Surrogate-model predictions

[ML-estimated r²SCAN+rVV10] I-42m Cu2CdGeTe4(001) on P42/mnm MgH2(110): work of separation = 0.68 J/m²
[ML-estimated r²SCAN+rVV10] film of HoRh (100) on AlGaN2 (100) [wurtzite (11-20)] (remark: this method failed a lab check: work of separation): work of separation = 2.78 J/m²
[ML-estimated r²SCAN+rVV10] Ba (110) on top of β-NaFeO2-type LiGaO2 (100) (remark: this method failed a lab check: a work of adhesion's change between two substrates): work of separation = 2.27 J/m²
[ML-estimated r²SCAN+rVV10] film of Ir (110) on YbSi2 (10-11): work of separation = 4.67 J/m²
[ML-estimated r²SCAN+rVV10] film of NdZn (100) on HfGeTe4 (010) (remark: this method failed a lab check: work of separation): work of separation = 1.64 J/m²
[ML-estimated r²SCAN+rVV10] Ca(111) on KCl(110) (rock salt structure) (remark: this method failed a lab check: a work of adhesion's change between two substrates): work of separation = 0.47 J/m²
[ML-estimated r²SCAN+rVV10] film of CoB (210) on Hf2Te (001): work of separation = 2.02 J/m²
[ML-estimated r²SCAN+rVV10] film of Ti3AlC (100) on Ni3S2 (10-11): work of separation = 3.35 J/m²